# Neural-network predictions

At the ML-DFT-r2SCAN level, Ag2Cu3Zn3 (space group Pmmm, no. 47) shows an interband ε_2 averaged over 800–2500 nm of 10.1.
At the ML-DFT-r2SCAN level, ErPd3Zn2 (space group P6_3/mmc, no. 194) shows a longitudinal acoustic velocity of 4.15 km/s.